ML-r²SCAN+rVV10 gives CaAgSn3Br9 in P1 a formation enthalpy of -1.1 eV per atom.